ML estimates for materials that may not exist (not calculations):

When Sn$_{2}$GaAu$_{6}$ (space group #12) is calculated with ML-r²SCAN, the formation energy per atom is 0.0 eV per atom. When PdRb$_{2}$Sb$_{2}$ (space group #63) is calculated with ML-HSE06 with spin-orbit coupling, the predicted E$_{g}$ is 1.2 eV. We ran ML-r²SCAN on PdZn$_{3}$Al$_{3}$Ca$_{7}$ (space group #62) and found that its plasma frequency is 2.0 eV. We ran ML-r²SCAN+rVV10 with HSE06 band edges on the cubic YPt$_{3}$(100)/monoclinic LaTaO$_{4}$(100) interface, lattice match 3 (remark: this method failed a lab check) and found that its n-type barrier height is 0.8 eV. We ran ML-r²SCAN on ReIr3Al5 (space group Cmmm) and found that its modulus of elasticity in shear is 124 GPa. When non-crystalline (SiO$_{2}$)$_{0.39}$(GeO$_{2}$)$_{0.32}$(TiO$_{2}$)$_{0.29}$ is calculated with ML-r²SCAN+rVV10 (remark: a learned potential made the glass), the tensile modulus is 58 GPa. When Y vacancy migration in AlYN$_{2}$ (space group #26) (ion charge: 3, path: the easiest) is calculated with ML-r²SCAN on a learned potential's paths, the activation energy for migration is 1.7 eV. When C$_{8}$H$_{20}$N$_{6}$NiS$_{2}$ (space group #2) is calculated with ML-r²SCAN, the optical permittivity ε$_{opt}$ is 3.0. When Ge0.9375Sn0.0625/In0.5625Al0.3125Ga0.125P on Si(001) is calculated with ML-HSE06 + spin-orbit coupling (remark: this method failed a lab check), the CBO (In$_{0.5625}$Al$_{0.3125}$Ga$_{0.125}$P relative to Ge$_{0.9375}$Sn$_{0.0625}$) is 0.1 eV. When the ZnS(110)/Yb interface is calculated with ML-r²SCAN, the energy per unit interface area is -4.6 J m-2. When Al$_{3}$CuY$_{8}$(10-10) surface (space group #186) is calculated with ML-r²SCAN, the surface formation energy is 1.2 J m-2. When MnNb$_{4}$C$_{4}$ (space group #87) is calculated with ML-HSE, the predicted E$_{g}$ is 0.0 eV.